Machine-learning estimates, not calculations

ML-estimated r2SCAN+rVV10 gives a film of lithium(100) (Im-3m) on LuMg(111) (Pm-3m) a work of separation of 1.47 J/m². ML-estimated r2SCAN+rVV10 predicts that F-43m InP(111)B on P-3m1 BaMg2Bi2(0001) has a work of separation of 1.27 J/m².